{"formula": "MnO2", "sg": "P4_2/mnm, #136", "xc": "ML-r2SCAN", "remark": "without LO-TO splitting", "highest zone-center phonon frequency [cm-1]": 776}
{"formula": "NZP-type CaTi4(PO4)6", "case": "(10-10) facet, from the bulk band edges", "xc": "ML-r2SCAN", "ionization energy [eV]": 9.29}
{"formula": "Cd0.6875Zn0.3125Se/Al0.75Ga0.25As0.625Sb0.375 heterostructure, pseudomorphic on InP(001)", "xc": "ML-HSE06 + SOC", "remark": "this method failed a lab check", "hole barrier from the first layer into the second [eV]": -0.94}
{"formula": "ZnC4N2H4I2", "sg": "P2_1/m, #11", "xc": "ML-HSE06", "predicted band gap [eV]": 2.74}
{"formula": "NbS2 contact to ML TiS3", "xc": "ML-r2SCAN+rVV10 with HSE06 band edges", "remark": "this method failed a lab check", "electron barrier [eV]": 0.96}
{"formula": "NaAl5S8", "sg": "P-42m, #111", "xc": "ML-HSE06", "predicted band gap [eV]": 3.52}
{"formula": "LaScO3", "sg": "Pnma, #62", "case": "La interstitial, defect formation energy minimized over growth conditions", "xc": "ML-r2SCAN with HSE06 band edges", "remark": "further charges may be stable", "formation energy with Fermi level in mid gap [eV]": 3.87}
{"formula": "Nb3Cr3Si2", "sg": "R32", "case": "(10-17) surface", "xc": "ML-r2SCAN", "adsorption energy of H by r2SCAN [eV]": -1.20}